Estimates, from a fitted model

Each compound, then its ML-estimated bandgap [eV]
RbSm0.25Gd0.75V4O12 2.58
Na0.21Li6.79NbN4 3.18
In2SnPbO6 2.88
Cs0.74Rb0.26SnI3 1.35
Cd2NiBi2Te6 0.40
PbFe4GaI5O21 2.18
RbEuI3 2.67
Mo0.5Ge0.5S2 1.62
Y0.02La1.98Co2Te2O3 [I4/mmm] 1.22
Al2CoBr8 3.57
BaTi2MnO6 [C2/c] 2.21
Cu0.735Ga0.71Ge0.285Te0.2S1.8 [I-42d] 1.95
Ba3SnEr2Se8 1.97
SrTi0.53Zr0.47O3 3.40
Cd0.2Ga0.93P0.8Te0.07 1.77
hafnium pyrophosphate 7.00
Rb2Ti2FeSe4O16 2.60
Mg7As5.2Sb0.8H4O24 5.01
BaRb2SnS4 3.30
Ag2BiO2.6Te0.4 1.74
K4Cl2O 3.30
ZnIn2Se3.59Te0.41 [I-42m] 1.72
Cs2HgS2 [Pbam] 3.33
Ba3Sn0.66Bi2.34Se8 [Pnma] 0.72
GaAgHg2Te4 0.33
Sn0.9Cu0.1O2 3.48
Tm3InS6 2.29
Hg(YS2)2 1.96
Ag2W0.94Te0.06O4 3.09
K6ZnGeSb2As2 1.01
Rb0.95Na0.05Cd4Ga5S12 2.98
Si0.03C23.97H12 2.23